compound, space group, theory, estimated band gap [eV]
Al3TlSe4, "I422, tetragonal", ML-G0W0 with spin-orbit coupling, 2.4
BeHgSe2, "P3, trigonal", ML-G0W0 with spin-orbit coupling, 1.9
Ru3Mo, "P63/mmc, hexagonal", ML-HSE06, 0.0
Sr4Pd2IrO8, Immm, ML-HSE06, 0.6
CaMgSnN2, P3m1, ML-HSE06, 2.1
InSi3N5, "Cc, monoclinic", ML-HSE06, 3.8
Mg10Ba10GeO21, "Pnna, orthorhombic", ML-HSE06, 3.2
YMgBi3Te7, R3m, ML-G0W0 with spin-orbit coupling, 0.9